amorphous Si71Zr13Hf12K4 oxide was studied in ML-r²SCAN+rVV10 (remark: a learned potential made the glass), where its energy of formation equals -3.13 eV/atom.